Rough figures, taken from calculations and perturbed at random.

Next is S_i migration in bixbyite diindium trioxide (Ia-3, q=+2), where approximate r2SCAN meta-GGA puts the migration barrier (in all three dimensions) at about 0.98 eV.
Note on V_Ru-mediated Co_Ru diffusion in hcp elemental ruthenium (P63/mmc): migration barrier (in all three dimensions) with approximate r2SCAN meta-GGA is about 2.13 eV.
The approximate r2SCAN meta-GGA result for the migration barrier (along [0 1 0]) of Ti_i migration in orthorhombic yttrium(III) fluoride (Pnma, q=+2, unpaired electrons: 2) is about 1.56 eV.
Note that the approximate r2SCAN meta-GGA migration barrier (in all three dimensions) for Ni_i migration in zinc-blende indium monophosphide (F-43m, q=+1, unpaired electrons: 1) is 1.0 eV.
Modelling O_i migration in fluorite-type calcium difluoride (Fm-3m, q=-2) (remark: In r2SCAN a form with the displaced host atom further from the guest, or the host further rearranged, lies up to 0.1 eV below the lowest compact form) with approximate HSE06 hybrid DFT, one finds that the migration barrier (in all three dimensions) is 1.57 eV.
The predicted migration barrier (in all three dimensions) for La_i migration in wurtzite zinc monoxide (P63mc, q=+3) (remark: In r2SCAN a form with the displaced host atom further from the guest, or the host further rearranged, lies up to 0.5 eV below the lowest compact form), using approximate HSE06 hybrid DFT, is about 1.00 eV.
The approximate r2SCAN meta-GGA prediction for the migration barrier (along [0 0 1]) of Be_i migration in polar orthorhombic hafnium(IV) oxide (Pca21, q=+2) is about 0.80 eV.
According to approximate r2SCAN meta-GGA, the migration barrier (in all three dimensions) for Sn_i migration in 3C-carborundum (F-43m, q=+4) equals 4.7 eV.
In the case of C_i migration in anatase titanium(IV) oxide (I41/amd, q=+4), the migration barrier (in all three dimensions) from approximate r2SCAN meta-GGA is 1.04 eV.
The table lists the approximate HSE06 hybrid DFT migration barrier (in all three dimensions) for V_Ca-mediated Li_Ca diffusion in fluorite-type calcium difluoride (Fm-3m, q=-3) (remark: The guest and the vacancy have formal charges of one sign, so they may repel, and be kept together only by the definition) as about 1.54 eV.
The table lists the approximate HSE06 hybrid DFT migration barrier (within the (0 0 1) plane) for N migration by the interstitial mechanism in WSe2 (P63/mmc, bulk 2H, charge -1) as 2.24 eV.
For H migration by the interstitial mechanism in SiGe (F-43m, ordered zinc-blende, charge +1), the approximate HSE06 hybrid DFT migration barrier (in all three dimensions) is about 0.6 eV.
Note on V_C-mediated N_C diffusion in rock-salt titanium(IV) carbide (Fm-3m): migration barrier (in all three dimensions) with approximate r2SCAN meta-GGA is about 4.22 eV.
